At the ML-HSE06 + SOC level, the interface of Ga0.6875Al0.3125As with Mg0.875Cd0.125S, (001) orientation, at the in-plane lattice constant of In0.125Ga0.875P (remark: this method failed a lab check) shows a valence-band offset (first layer minus the second layer) of 2.32 eV.